These calculated values have been blurred a little, so none is exact.

This section concerns N on C's site next to a vacancy of C in 4H-SiC (P63mc), whose E_bind (N_C^{•} + V_C′′ → (N_C–V_C)′, positive means attraction) in approximate r2SCAN is about 1.8 eV.
Our approximate r2SCAN estimate of the E_bind (N_O^{••••} + Zr_Sc^{•} → (N_O–Zr_Sc)^{•••••}, positive means attraction) for a complex of a substitutional nitrogen impurity at the oxygen site and a substitutional zirconium impurity at the scandium site in cubic scandium sesquioxide (Ia-3) (remark: N_O–Zr_Sc(+5) has rearranged away from the named sites; N_O–Zr_Sc(+5) may not be converged) is -1.1 eV.
If you need the E_bind (C_B^{•} + O_N^{•} → (C_B–O_N)^{••}, positive means attraction) for a complex of a substitutional carbon impurity at the boron site and a substitutional oxygen impurity at the nitrogen site in h-boron nitride, approximate r2SCAN gives about -2.68 eV.
The approximate r2SCAN E_bind (S_Si^{×} + C_i^{×} → (S_Si–C_i)^{×}, positive means attraction) for S on Si's site next to interstitial C in diamond cubic Si (Fd-3m) (remark: S_Si–C_i(0) can rearrange into a lower defect; S_Si–C_i(0) has rearranged away from the named sites; S_Si–C_i can rearrange into a lower defect) is 2.3 eV.
For reference, the approximate HSE06 E_bind (V_Zn′ + H_i^{•} → (V_Zn–H_i)^{×}, positive means attraction) for a vacancy of Zn next to interstitial H in ZnTe (F-43m) is about 0.83 eV.
Q: What is the approximate HSE06 E_bind (Ca_Zr^{×} + La_Zr^{••} → (Ca_Zr–La_Zr)^{••}, positive means attraction) for Ca on Zr's site next to La on Zr's site in monoclinic ZrO2 (P21/c) (remark: the host may rearrange around Ca_Zr–La_Zr(+2); the host may rearrange around Ca_Zr(0); the host may rearrange around La_Zr(+2))? A: 1.04 eV.
As for a complex of a substitutional silver impurity at the zinc site and a substitutional chlorine impurity at the sulfur site in zincblende zinc monosulfide, the E_bind (Ag_Zn′ + Cl_S^{•} → (Ag_Zn–Cl_S)^{×}, positive means attraction) with approximate r2SCAN comes out at 0.67 eV.
When Al on Si's site next to La on Hf's site in HfSiO4 (I41/amd) (remark: Al_Si–La_Hf can rearrange into a lower defect) is treated with approximate PBE0, the E_bind (Al_Si^{×} + La_Hf^{•} → (Al_Si–La_Hf)^{•}, positive means attraction) is 0.1 eV.
Here the E_bind (p-type limit, EF = Ev, positive means attraction) for S on O's site next to interstitial O in alpha-quartz SiO2 (P3221) (remark: S_O–O_i(+2) has rearranged away from the named sites; the host may rearrange around S_O–O_i(+2); S_O(+2) may not be converged; the host may rearrange around S_O(+2)) is given by approximate HSE06 as about 3.53 eV.
The short answer is that the approximate PBE0 E_bind (N_O^{•••} + Si_Sc^{•} → (N_O–Si_Sc)^{••••}, positive means attraction) for a complex of a substitutional nitrogen impurity at the oxygen site and a substitutional silicon impurity at the scandium site in bixbyite scandium sesquioxide is about 1.3 eV.
For a complex of a substitutional silicon impurity at the hafnium site and the oxygen self-interstitial in hafnium zirconate (Pc, ordered alloy), approximate PBE0 gives the E_bind (Si_Hf^{×} + O_i′′ → (Si_Hf–O_i)′′, positive means attraction) as 1.05 eV.
Q: What is the approximate HSE06 E_bind (Fermi level at the host's own trapped hole's level, positive means attraction) for a complex of a substitutional silicon impurity at the lanthanum site and an interstitial hydrogen atom in hexagonal lanthanum sesquioxide (P-3m1)? A: 1.0 eV.
For B on Al's site next to Si on Al's site in wurtzite AlN (P63mc), approximate HSE06 gives the E_bind (p-type limit, EF = Ev, positive means attraction) as -0.36 eV.
The approximate HSE06 number for the E_bind (C_Al^{••} + La_Al^{•} → (C_Al–La_Al)^{•••}, positive means attraction) of a complex of a substitutional carbon impurity at the aluminum site and a substitutional lanthanum impurity at the aluminum site in alpha-aluminum(III) oxide (remark: C_Al–La_Al(+3) may not be converged; the host may rearrange around C_Al–La_Al(+3)) is about 0.73 eV.
With exchange and correlation described by approximate r2SCAN, the E_bind (Ca_Hf′′ + Cu_i^{•} → (Ca_Hf–Cu_i)′, positive means attraction) for a complex of a substitutional calcium impurity at the hafnium site and an interstitial copper atom in m-hafnium(IV) oxide is about 0.74 eV.
For the E_bind (Ga_Si′ + H_i^{•} → (Ga_Si–H_i)^{×}, positive means attraction) for a complex of a substitutional gallium impurity at the silicon site and an interstitial hydrogen atom in alpha-quartz silicon(IV) oxide, the approximate HSE06 value is 2.1 eV.
Applied to a complex of a substitutional carbon impurity at the silicon site and an interstitial sodium atom in alpha-quartz silicon(IV) oxide (remark: the host may rearrange around C_Si–Na_i(-1); C_Si–Na_i can rearrange into a lower defect; the host may rearrange around Na_i(-1)), approximate r2SCAN gives the E_bind (C_Si^{×} + Na_i′ → (C_Si–Na_i)′, positive means attraction) as 2.48 eV.
